ML estimates for known or invented materials

Task: estimate the ML-r²SCAN with HSE06 band edges result for a TaRu/GaN(0001) Schottky junction (remark: this method failed a lab check).
Answer: Schottky barrier height for electrons 0.80 eV

Q: What does ML-r²SCAN with HSE06 band edges give for a VSb₂/InGaP₂(001) Schottky junction (remark: this method failed a lab check)?
A: The Schottky barrier height for electrons is 0.93 eV.

Task: estimate the ML-r²SCAN with HSE06 band edges result for a NiAs/GaSb(001) Schottky junction (remark: this method failed a lab check).
Answer: Schottky barrier height for electrons 0.41 eV

Q: What does ML-r²SCAN with HSE06 band edges give for a TaB₂/AlGaN₂(0001̄) Schottky junction (remark: this method failed a lab check)?
A: The Schottky barrier height for electrons is 1.84 eV.

Task: estimate the ML-r²SCAN with HSE06 band edges result for an ErPt₃/Si(111) Schottky junction, with Ge segregated at the interface (remark: this method failed a lab check; 4f levels left out).
Answer: Schottky barrier height for electrons 0.65 eV

Task: estimate the ML-r²SCAN with HSE06 band edges result for K on 6H-SiC(0001) (remark: this method failed a lab check).
Answer: Schottky barrier height for electrons 0.68 eV

Task: estimate the ML-r²SCAN with HSE06 band edges result for WP2 on AlN(10-10) (remark: this method failed a lab check).
Answer: Schottky barrier height for electrons 2.12 eV

Task: estimate the ML-r²SCAN with HSE06 band edges result for V3B2 on GaSb(110) (remark: this method failed a lab check).
Answer: Schottky barrier height for electrons 0.27 eV

Task: estimate the ML-r²SCAN with HSE06 band edges result for a MgRh/Si(110) Schottky junction, with Be segregated at the interface (remark: this method failed a lab check).
Answer: Schottky barrier height for electrons 0.63 eV

Task: estimate the ML-r²SCAN with HSE06 band edges result for a ZrPd₃/InP(001) Schottky junction (remark: this method failed a lab check).
Answer: Schottky barrier height for electrons 0.39 eV

Q: What does ML-r²SCAN with HSE06 band edges give for a CoSi₂/β-Ga₂O₃(001) Schottky junction (remark: this method failed a lab check)?
A: The Schottky barrier height for electrons is 0.45 eV.

Q: What does ML-r²SCAN with HSE06 band edges give for an Ir₂P/SiGe(110) Schottky junction (remark: this method failed a lab check)?
A: The Schottky barrier height for electrons is 0.71 eV.

Task: estimate the ML-r²SCAN with HSE06 band edges result for Cu2Sb on GaN(000-1) (remark: this method failed a lab check).
Answer: Schottky barrier height for electrons 1.61 eV

Task: estimate the ML-r²SCAN with HSE06 band edges result for a ZrOs₂/ZnO(0001) Schottky junction (remark: this method failed a lab check).
Answer: Schottky barrier height for electrons -0.70 eV

Q: What does ML-r²SCAN with HSE06 band edges give for an YPt₃/InAlAs₂(110) Schottky junction (remark: this method failed a lab check)?
A: The Schottky barrier height for electrons is 0.58 eV.

Q: What does ML-r²SCAN with HSE06 band edges give for WGe2 on CdTe(001) (remark: this method failed a lab check)?
A: The Schottky barrier height for electrons is 0.40 eV.

Task: estimate the ML-r²SCAN with HSE06 band edges result for a RhTe₂/4H-SiC(0001) Schottky junction (remark: this method failed a lab check).
Answer: Schottky barrier height for electrons 1.20 eV

Task: estimate the ML-r²SCAN with HSE06 band edges result for a ScSe/ZnO(0001̄) Schottky junction (remark: this method failed a lab check).
Answer: Schottky barrier height for electrons 0.12 eV

Task: estimate the ML-r²SCAN with HSE06 band edges result for an ErSi/3C-SiC(001) Schottky junction (remark: this method failed a lab check; 4f levels left out).
Answer: Schottky barrier height for electrons 0.50 eV

Q: What does ML-r²SCAN with HSE06 band edges give for Zr2Rh on GaAs(001) (remark: this method failed a lab check)?
A: The Schottky barrier height for electrons is 0.47 eV.

Task: estimate the ML-r²SCAN with HSE06 band edges result for a HfNi₂Si₂/β-Ga₂O₃(010) Schottky junction (remark: this method failed a lab check).
Answer: Schottky barrier height for electrons 0.23 eV

Q: What does ML-r²SCAN with HSE06 band edges give for a ScPt₃/InGaP₂(001) Schottky junction (remark: this method failed a lab check)?
A: The Schottky barrier height for electrons is 0.72 eV.

Task: estimate the ML-r²SCAN with HSE06 band edges result for an ErAu/AlP(001) Schottky junction (remark: this method failed a lab check; 4f levels left out).
Answer: Schottky barrier height for electrons 0.24 eV

Task: estimate the ML-r²SCAN with HSE06 band edges result for a CrP₂/Si(110) Schottky junction (remark: this method failed a lab check).
Answer: Schottky barrier height for electrons 0.43 eV